| Compound | Symmetry | Case | Functional | IP [eV] |
|---|---|---|---|---|
| (1 0 2)-oriented C14H9AgNO5 surface | P21, monoclinic | from the bulk band edges | ML-HSE | 6.41 |
| (0 0 1)-oriented Sr(HSeO3)2 surface | P-1, triclinic | from the bulk band edges | ML-r2SCAN+rVV10 | 6.83 |
| Ca2Si3O8 | P312 | (11-22) surface, from the bulk band edges | ML-r²SCAN | 7.06 |
| (0 0 1)-oriented LiClO4 surface | Pnma, orthorhombic | from the bulk band edges | ML-r²SCAN | 8.74 |
| (0 1 1)-oriented Ba2P2SeO9 surface | P-1, triclinic | from the bulk band edges | ML-r²SCAN | 6.67 |
| (0 1 0)-oriented FePS4 surface | Pnma, orthorhombic | from the bulk band edges | ML-HSE | 6.88 |
| (1 1 0)-oriented Ca2Si7O16 surface | P-4b2, tetragonal | from the bulk band edges | ML-HSE | 8.73 |
| C10H8N2O4Zn | P-1 | (100) surface, from the bulk band edges | ML-r²SCAN | 6.33 |
| (0 0 1)-oriented Ni2TaN3 surface | C2/c, monoclinic | from the bulk band edges | ML-r²SCAN | 5.06 |
| (1 1 0)-oriented Ca3YAs3 surface | P213, cubic | from the bulk band edges | ML-HSE | 3.74 |
| (1 1 0)-oriented Ga2GeTe surface | I-42d, tetragonal | from the bulk band edges | ML-r²SCAN | 4.81 |
| (1 0 0)-oriented Cs3HSe2O8 surface | C2/c, monoclinic | from the bulk band edges | ML-HSE | 7.07 |